Surrogate-model predictions

We ran surrogate r2SCAN+rVV10 on Cmmm Nb5B6(010) on I41md NbP(101) and found that its work per unit area to separate the interface into two free surfaces is 4.29 J/m².
When Pm-3n W(110) on Fd-3m ScNi2(100) is calculated with surrogate r2SCAN+rVV10, the work per unit area to separate the interface into two free surfaces is 4.72 J/m².
We ran surrogate r2SCAN+rVV10 on Pm-3m TiRu(110) on Ibam Ba2ZnBi2(011) (remark: this method failed a lab check: work of separation) and found that its work per unit area to separate the interface into two free surfaces is 1.97 J/m².
We ran surrogate r2SCAN+rVV10 on I4/mcm Ta2B(211) on Fm-3m NaBr(100) (remark: this method failed a lab check: work of separation) and found that its work per unit area to separate the interface into two free surfaces is 0.65 J/m².
When GaN(10−10) covered by Sr(001) is calculated with surrogate r2SCAN+rVV10 (remark: this method failed its lab check), the reversible work per unit area to separate the interface into two free surfaces is 1.58 J/m².
When Fm-3m YSe(100) on P-4m2 Si3Ge(110) [diamond structure (100)] is calculated with surrogate r2SCAN+rVV10 (remark: this method failed a lab check: work of separation), the work per unit area to separate the interface into two free surfaces is 1.7 J/m².
When Bi2O3(−101) covered by Pt(001) is calculated with surrogate r2SCAN+rVV10 (remark: this method failed a lab check: a work of adhesion's change between two substrates), the reversible work per unit area to separate the interface into two free surfaces is 1.29 J/m².
We ran surrogate r2SCAN+rVV10 on Fm-3m TiN(100) on Pn-3m Ag2O(100) (remark: this method failed a lab check: work of separation) and found that its work per unit area to separate the interface into two free surfaces is 2.62 J/m².
When Pm-3m ScRh3(111) on Pnma Fe3C(110) is calculated with surrogate r2SCAN+rVV10, the work per unit area to separate the interface into two free surfaces is 4.35 J/m².
When KBr(001) covered by Zr(0001) is calculated with surrogate r2SCAN+rVV10 (remark: this method failed a lab check: a work of adhesion's change between two substrates), the reversible work per unit area to separate the interface into two free surfaces is 0.65 J/m².
We ran surrogate r2SCAN+rVV10 on Fm-3m Li2S(111) on Cmc21 Cs2Se3(110) and found that its work per unit area to separate the interface into two free surfaces is 0.27 J/m².
When I41/amd Sn(101) on P-3m1 BaMg2As2(10-11) is calculated with surrogate r2SCAN+rVV10 (remark: this method failed a lab check: work of separation), the work per unit area to separate the interface into two free surfaces is 0.71 J/m².
We ran surrogate r2SCAN+rVV10 on Pnma Fe3C(110) on Fm-3m PaN(111) and found that its work per unit area to separate the interface into two free surfaces is 4 J/m².
When I41md NbP(101) on Pbcn FeAl3Si2(100) is calculated with surrogate r2SCAN+rVV10, the work per unit area to separate the interface into two free surfaces is 2.61 J/m².
We ran surrogate r2SCAN+rVV10 on Fd-3m NdPt2(110) on Fm-3m RbBr(110) (remark: this method failed a lab check: work of separation) and found that its work per unit area to separate the interface into two free surfaces is 0.61 J/m².
When Pnma LaLuO3(100) on Pm-3m CsAu(110) is calculated with surrogate r2SCAN+rVV10, the work per unit area to separate the interface into two free surfaces is 0.85 J/m².